1. cubic GeTe(111)/tetragonal ZrSiS(001) stack: ML-r2SCAN+rVV10 (remark: this method failed a lab check) work of separation 0.40 J/m²
2. cubic LaNi2(100)/cubic YSe(100) stack: ML-r2SCAN+rVV10 (remark: this method failed a lab check) work of separation 1.52 J/m²
3. Pm-3m ZrRu(110) on Pnna BiTaO4(010): ML-r2SCAN+rVV10 (remark: this method failed a lab check) work of separation 1.97 J/m²
4. L21 Co2FeAl(100)/trigonal La2O2S(0001) stack: ML-r2SCAN+rVV10 (remark: this method failed a lab check) work of separation 1.73 J/m²
5. rhombohedral RbSmS2(10-14)/hexagonal AlN(10-10) stack, fit 2: ML-r2SCAN+rVV10 (remark: this method failed a lab check) work of separation 0.97 J/m²
6. bcc Mo(110)/trigonal TiS2(0001) stack: ML-r2SCAN+rVV10 (remark: this method failed a lab check) work of separation 2.33 J/m²
7. trigonal SiTe2(0001)/rhombohedral ZnGeO3(0001) stack: ML-r2SCAN+rVV10 (remark: this method failed a lab check) work of separation 0.45 J/m²
8. cubic CdTe(110)/ferroelectric orthorhombic ZrO2(100) stack: ML-r2SCAN+rVV10 (remark: this method failed a lab check) work of separation 0.38 J/m²
9. rhombohedral LiTaO3(11-20)/D022 NbGa3(112) stack: ML-r2SCAN+rVV10 (remark: this method failed a lab check) work of separation 1.64 J/m²
10. rock-salt PaAs(100)/sulvanite-type Cu3TaTe4(110) stack: ML-r2SCAN+rVV10 (remark: this method failed a lab check) work of separation 1.05 J/m²
11. TiO2(101) (P4_2/mnm)/trigonal SrMg2N2(10-11) stack: ML-r2SCAN+rVV10 (remark: this method failed a lab check) work of separation 1.13 J/m²
12. fcc Au(111)/tetragonal ZnGeP2(110) stack: ML-r2SCAN+rVV10 (remark: this method failed a lab check) work of separation 1.48 J/m²
13. P-3m1 CaMg2N2(10-11) on P63/mmc Lu(0001): ML-r2SCAN+rVV10 (remark: this method failed a lab check) work of separation 1.72 J/m²
14. monoclinic HfO2(10-1)/α-Cr2O3(01-12) stack: ML-r2SCAN+rVV10 (remark: this method failed a lab check) work of separation 2.20 J/m²
15. orthorhombic TiGe2(001)/CaCu5-type ThIr5(0001) stack: ML-r2SCAN+rVV10 (remark: this method failed a lab check) work of separation 4.92 J/m²
16. Fm-3m MgO(100) on C2/c BiVO4(010): ML-r2SCAN+rVV10 (remark: this method failed a lab check) work of separation 0.93 J/m²